{"formula": "Rh3SrSe2", "sg": "Imma", "xc": "ML-DFT-r2SCAN", "formation energy [eV/atom]": -0.7}